Rough figures, taken from calculations and perturbed at random

[approximate HSE06] HfO2 (Pca21), C on O's site next to F on O's site (remark: the host may rearrange around C_O–F_O(+7); C_O–F_O(+7) may not be converged; the host may rearrange around C_O–F_O(+5); C_O–F_O(+5) may not be converged): transition level above valence band (+7/+5) = 2.06 eV
[approximate HSE06] theta-Al2O3, Hf-vacancy pair (Hf_{Al}–Va_{Al}): transition level above valence band (-1/-2) = 1.87 eV